- amorphous hafnium aluminum oxynitride (Al/(Hf+Al) = 0.05, N/(N+O) = 0.29): ML-r2SCAN+rVV10 (remark: a learned potential made the glass) dens. 9.7 g/cm3
- CuTaNbS4 (R3m, rhombohedral): ML-r2SCAN+rVV10 estimated band-gap energy 0.0 eV
- monolayer PdSe2 on PdTe2: ML-r2SCAN+rVV10 ideal work of separation (unrelaxed) 0.3 J/m2
- BiGaAsO6 (P-31c): ML-r2SCAN meta-GGA bare plasma frequency ωpl 2.7 eV